- LaSn3/AlGaSb2(001) contact: ML-r²SCAN energy per unit interface area 0.0 J m⁻²
- Ge3SiS8 (space group #14): ML-r²SCAN, without spin-orbit coupling, over all directions average electron effective mass 0.8 mₑ